Formula; Space group; Method; Cohesive energy of the solid [eV per atom]
Au2LaNaSb2; P6_3/mmc, No. 194; ML-r²SCAN; 3.6
Cs4HfO4; P2_1/c, No. 14; ML-r²SCAN; 4.5
Au5In; C2/m; ML-r²SCAN; 3.3
Pr9Al2Co7PC13; Cmme; ML-r²SCAN; 5.9
BPt6Sn2; Fm-3m, No. 225; ML-r²SCAN; 5.5
C7Sc6SnTiW2; Pmc2_1, No. 26; ML-r²SCAN; 6.7
Al3H2PdS6; P-3m1, No. 164; ML-r²SCAN; 3.9
Ag2PdSe11Zr4; R3m, No. 160; ML-r²SCAN; 4.4
Ge2O30Si3Sn10; R-3, No. 148; ML-r2SCAN+rVV10; 5.2
MgNiAl; Pnma; ML-r²SCAN; 3.7
Cd6GeO8; Fm-3m, No. 225; ML-r²SCAN; 3.6
C12H8Ag2CoN8; C2/c, No. 15; ML-r2SCAN+rVV10; 5.1